Q: What does ML-r2SCAN meta-GGA give for PuNi2Bi8Os6Pd2 (Fm-3m)?
A: The electron-phonon resistivity at 300 K is 90 micro-ohm cm.

Q: What does ML-r2SCAN+rVV10 give for a-Te-N (41 at.% N, balance Te, mass density 2.426 g cm⁻³) (remark: a learned potential made the glass)?
A: The Young's modulus is 40.0 GPa.